## Bi4SbS7 (Cm), (001) face
ML-RPBE results
E_ads(H) from RPBE: 0.25 eV

## RhPtSn (P6_3/mmc), (0001) face
ML-RPBE results
E_ads(S) from RPBE: -0.49 eV